Approximate values: calculated results with some random noise added.

Based on approximate DFT (r2SCAN), the segregation energy relative to bulk germanium for Ge on (110) Si with Te substitution for either Ge or Si at the interface (sheet concentration of 0.8×10¹⁴ atoms/cm²) is estimated at 0.06 eV.
Result for the SiGe–a-Si0.8Mg0.2O1.8 interface (remark: a learned potential made the glass; this method failed its lab check), approximate r²SCAN with hybrid band edges level, conduction band discontinuity (barrier for electrons): 2.83 eV.
The charge-state transition level (2-/4-) under the CBM that approximate hybrid DFT (HSE06) assigns to the O–P complex (O_N–P_Si) in beta-Si3N4 (remark: some electrons of O_N–P_Si(-4) may be the host's own; O_N–P_Si(-4) may not be converged) is about 0.14 eV.
In approximate r²SCAN (VASP, relaxed), the segregation energy with respect to a bulk site associated with As for Ge in plane 3 (site 3, with 1 Ge and 3 Si as neighbours) at a contact of amorphous Ti0.50(Si,Ge)0.50 on Si0.5Ge0.5, sample 11 is -0.3 eV.
The approximate r²SCAN with HSE06 band edges barrier height ΦBn for the PdZn/c-BN(001) interface (remark: this method failed its lab check) is about 3.09 eV.
Modelling Be substituting for Ge or Si at the Si/Si0.75Ge0.25(001) interface (sheet concentration of 1.66×10¹⁴ atoms/cm²) (remark: the alloy is an ordered stand-in) with approximate DFT (r2SCAN), one finds that the E(solute in Si) − E(solute in Si0.75Ge0.25) is 0.30 eV.
Estimated barrier height ΦBp for α-W(110) on top of Y2Si2O7(010) (remark: this method failed a lab check: a barrier's change between two metals on one substrate) (approximate r²SCAN+rVV10 with HSE06 band edges): about 3.96 eV.
If approximate hybrid DFT (HSE06) is used for a vacancy of C next to interstitial H in C (Fd-3m), the resulting charge-state transition level (0/-) under the CBM is about 2.86 eV.
The approximate r²SCAN+rVV10 with HSE06 band edges data give the barrier height for electrons going from MoS2 to WSSe for the WSSe/MoS2 vdW heterojunction as about 0.7 eV.
Density functional theory with approximate hybrid DFT (HSE06) puts the charge-state transition level (+/0) referenced to the VBM for Be on Ga's site in β-Ga2O3 (C2/m) at 1.0 eV.
Question: For As migration by the interstitial mechanism in AlN (P63mc, wurtzite, charge -1), what is the migration energy (Em) for three-dimensional transport in approximate hybrid DFT (HSE06)? Answer: 1.5 eV.
Method: approximate DFT (r2SCAN); property: E_mig within the (0 0 1) plane; structure: S interstitial migration in hexagonal BN (q=0); value: about 0.45 eV.
